Estimates, from a fitted model

Each compound, then its ML-estimated heat of formation [eV/atom]
Rb2Sb3 (Ia-3), -0.40
Cd2Ge, 0.01
H5Ga3, 0.05
HgZn4S5, -0.9
Sr3P3N7 (P2/c), -1.2
CsSeO2, -1.4
Co0.97Ni0.03S0.89, -0.51
Al2NdSbAs2, -0.8